Neural-network predictions for materials that may not exist (not simulated directly).

Formula	Symmetry	Theory	Result
Cu6InSn	P-6m2	ML-r2SCAN	unscreened plasma frequency 7.5 eV
Ni6GaB2	Immm	ML-r2SCAN	unscreened plasma frequency 3.1 eV
Ti2MnIn12Ga6Cu3	Pmm2	ML-r2SCAN	unscreened plasma frequency 3.4 eV
Zn$_8$PdSb$_2$	#156	ML-r2SCAN	unscreened plasma frequency 4.8 eV
Ta2Se	C2/m	ML-r2SCAN	r2SCAN plasma frequency 2.3 eV
Sc$_3$Zn$_4$Al$_2$	#12	ML-r2SCAN	unscreened plasma frequency 4.2 eV
Ti4TaZn3	P4/mmm	ML-r2SCAN	unscreened plasma frequency 2.8 eV
MgZrPtIn	Pmmm	ML-r2SCAN	unscreened plasma frequency 4.7 eV
Al$_2$Cr$_2$Se$_5$	#194	ML-r2SCAN+rVV10	unscreened plasma frequency 1.5 eV
CaAg$_6$Zn$_2$	#123	ML-r2SCAN	unscreened plasma frequency 6.4 eV
Y$_6$Cu$_5$Zn	#65	ML-r2SCAN	unscreened plasma frequency 4.1 eV
Au8Ge2Bi	C2/m	ML-r2SCAN	unscreened plasma frequency 4.8 eV
TiCoAuZn	#216	ML-r2SCAN	unscreened plasma frequency 2.9 eV
SrIrCuAl5	Imm2	ML-r2SCAN	unscreened plasma frequency 4.8 eV
Mg2Pd5	C2/c	ML-r2SCAN	unscreened plasma frequency 3.8 eV
Ca$_2$GaAu$_4$Ge$_3$	#160	ML-r2SCAN	unscreened plasma frequency 5.3 eV
Cu$_{11}$O$_6$	#14	ML-r2SCAN	unscreened plasma frequency 1.0 eV
Zr$_3$Ti$_4$Al$_{13}$	#123	ML-r2SCAN	r2SCAN plasma frequency 3.1 eV
Pd$_4$FeAl$_3$	#166	ML-r2SCAN	unscreened plasma frequency 5.0 eV
Hf$_5$As$_4$	#87	ML-r2SCAN	unscreened plasma frequency 2.9 eV
Cu$_2$PtZn	#225	ML-r2SCAN	unscreened plasma frequency 7.4 eV
Al$_5$Pt$_4$Sn	#123	ML-r2SCAN	unscreened plasma frequency 6.5 eV
LaCoCuGe$_2$	#12	ML-r2SCAN	unscreened plasma frequency 2.8 eV
V$_3$MnFe$_2$C	#227	ML-r2SCAN	unscreened plasma frequency 1.7 eV